Properties predicted by machine learning for materials that may not exist

With ML-r2SCAN+rVV10 with HSE06 band edges, we obtain for a MoS2(0001) [P6_3/mmc]/Bi2Te2Se(0001) [R-3m] heterostructure a valence band lineup (MoS2 measured from Bi2Te2Se) of -0.29 eV. Calculations on the interface between Rh(111) and Sr2TiO4(001) (K2NiF4 structure) with ML-r2SCAN+rVV10 with HSE06 band edges yield a Schottky barrier Φ_n of 1.08 eV. With ML-r2SCAN+rVV10, we obtain for AgMg(110) on TeO2(101) (paratellurite structure) (remark: this method failed a lab check) a W_sep of 1.59 J m-2. Calculations on Sr7LaInFe8Ag7 in P4mm with ML-r2SCAN yield a shear modulus G of 19.7 GPa. With ML-r2SCAN+U, we obtain for MnSn2F6 in #14 an effective mass of holes of 5.9 m_0. Calculations on the (310) surface of NaCaP in F-43m (from the bulk band edges) with ML-r2SCAN yield an E_vac − E_VBM of 3.60 eV. With ML-r2SCAN, we obtain for Hf4SnC2Se in P-6m2 an estimated energy gap of 0.00 eV. Calculations on EuPdIn2 in #118 with ML-PBEsol yield a room-temperature resistivity of 36.0 μΩ-cm. Calculations on Fddd TiGe2(010) on Fm-3m LaTe(100) with ML-r2SCAN+rVV10 (remark: this method failed a lab check) yield a W_sep of 1.41 J m-2. With ML-r2SCAN, we obtain for ZnInGaTe2Se2 in Fd-3m (remark: without LO-TO splitting) an ω_max(Γ) of 216 cm⁻¹. With ML-HSE06+SOC, we obtain for the InP/Zn0.875Mg0.125S0.1875Se0.8125 heterojunction (substrate: InP(001)) (remark: this method failed a lab check) a valence band lineup (InP measured from Zn0.875Mg0.125S0.1875Se0.8125) of 0.40 eV. With ML-r2SCAN+rVV10 with HSE06 band edges, we obtain for monolayer ZrSe2 on Ta(111) (remark: this method failed a lab check) a Schottky barrier Φ_n of 0.41 eV. With ML-r2SCAN with HSE06 band edges, we obtain for a Sc3RuC4/4H-SiC(000-1) stack (remark: this method failed a lab check) a Schottky barrier Φ_n of 1.11 eV. With ML-r2SCAN, we obtain for amorphous Si60P31Hf9 oxide (remark: a learned potential made the glass) a static dielectric constant of 4.67. Calculations on a neutral strontium vacancy defect in Sr2ErTaO6 in #14 (Sr-rich) with ML-r2SCAN yield a formation enthalpy of 9.73 eV. With ML-r2SCAN, we obtain for amorphous Sn0.38In0.27Zn0.2Ga0.15O1.59 (remark: a learned potential made the glass) a static dielectric constant of 14.8.